# A fitted model's guesses (not simulated directly)

With ML-r²SCAN, we obtain for the (010) surface of SiSe2 (space group Pna21, no. 33) a surface energy per unit area of 0.49 J/m^2. With ML-r²SCAN, we obtain for HfNiPdPt (space group Pmmm) a rigidity modulus of 105 GPa. Calculations on intermetallic NbW4Cr (space group P4/mmm, no. 123) with ML-r²SCAN yield a plasma frequency of 6.27 eV. Calculations on 1L PdSe2 contacted by CuZn(110) with ML-r2SCAN+rVV10 yield an energy per unit area to separate the interface into unrelaxed slabs of 1.86 J/m^2.